Approximate values: calculated results with some random noise added.

Here the trap depth E_c − E_t (1−/2−) for a defect pair of a Zr atom occupying a Sc lattice site and a Zr atom occupying a Sc lattice site in cubic scandium sesquioxide (Ia-3, No. 206) is given by approximate HSE06 hybrid DFT as about 0.17 eV.
In the approximate HSE06 hybrid DFT description of a defect pair of an Al atom occupying a Hf lattice site and a N atom occupying an O lattice site in ferroelectric orthorhombic hafnium(IV) oxide (remark: Al_Hf–N_O(+4) has rearranged away from the named sites), the trap depth E_c − E_t (4+/3+) is about 4.92 eV.
Next is a defect pair of a La atom occupying a Hf lattice site and a N atom occupying an O lattice site in baddeleyite-type hafnium(IV) oxide (remark: La_Hf–N_O(+1) has rearranged away from the named sites; the host may rearrange around La_Hf–N_O(+1); La_Hf–N_O(0) has rearranged away from the named sites; the host may rearrange around La_Hf–N_O(0)), where approximate HSE06 hybrid DFT puts the trap depth E_c − E_t (1+/0) at about 4.5 eV.
Our approximate HSE06 hybrid DFT estimate of the trap depth E_c − E_t (1+/0) for a defect pair of a Sn atom occupying a Hf lattice site and a Ti atom occupying a Hf lattice site in monoclinic hafnium(IV) oxide (P2_1/c, No. 14) is 5.5 eV.
Next is a defect pair of an Al atom occupying a Hf lattice site and a Ta atom occupying a Hf lattice site in orthorhombic HfO2 (hafnium(IV) oxide) (Pca2_1, No. 29) (remark: some electrons of Al_Hf–Ta_Hf(-6) may be the host's own; Al_Hf–Ta_Hf(-6) may not be converged; some electrons of Al_Hf–Ta_Hf(-8) may be the host's own; Al_Hf–Ta_Hf(-8) may not be converged), where approximate HSE06 hybrid DFT puts the trap depth E_c − E_t (6−/8−) at 0.3 eV.
The predicted trap depth E_c − E_t (1+/2−) for a defect pair of a Sn atom occupying a Ga lattice site and a Ga vacancy in monoclinic InGaZnO4 (indium gallium zinc oxide) (P2/m, No. 10, an ordered alloy) (remark: the host may rearrange around Sn_Ga–v_Ga(+1)), using approximate HSE06 hybrid DFT, is 1.87 eV.
The table lists the approximate HSE06 hybrid DFT trap depth E_c − E_t (2−/4−) for a defect pair of an Al atom occupying a Si lattice site and a P atom occupying a Si lattice site in tetragonal HfSiO4 (hafnium(IV) silicate) (I4_1/amd, No. 141) (remark: Al_Si–P_Si(-2) has rearranged away from the named sites; Al_Si–P_Si(-4) has rearranged away from the named sites; some electrons of Al_Si–P_Si(-4) may be the host's own) as about 0.63 eV.
